Estimates, from a fitted model

For each compound: ML-estimated electronic permittivity; ML-estimated linear thermal expansion coefficient [ppm/°C]; ML-estimated nanoindentation hardness [GPa]
Sr₂Mg₂Fe₁₂O₂₂, 4.8 9 7.6
KNbGeO₅, 3.6 9 5.3
Cs₂Eu₃TeS₄, 5.4 20 1.68
MnBi₀.₁Sb₁.₉Te₄, 30 16 0.83
Sn₀.₇Tl₀.₃Se, 15 19 0.65
YGeF5, 2.7 17 3.10
Sc₄N₂S₃, 6.6 8 7.5
Y₂W₂O₇, 5.4 7.2 11.7
Rb₂FeW₂IO₁₁, 4.1 16 3.90
BaSr₂SnF₁₀, 2.2 18 2.01
Zn2.1Cd0.9P2, 13 14 2.77
NaDySe2, 5.4 17 1.69
SrP₂K₄O₆, 2.6 26 2.40
Li₃PrAs₂, 10 18 3.82
Fe₀.₅₁Cu₀.₄₉Cr₂S₄, 11 10 3.99
AgFe(MoO₄)₂, 4.9 7.9 4.77
Al₀.₄₁Ge₀.₀₀₆In₀.₀₂₄Ga₀.₅₆N, 4.7 4.1 16.3
MnCr₂Se₄ (space group #227), 9 7.8 3.17
PdCl (palladium monochloride), 6.9 25 1.11
BaSrMgAs2 (space group Cmc21), 7.5 14 3.75
TlGe₃F₁₃, 2.1 21 1.95
VCrH₂O₅, 3.9 11 5.7
Br₃I, 5.4 43 0.67
Eu2H3NO6, 3.7 15 3.85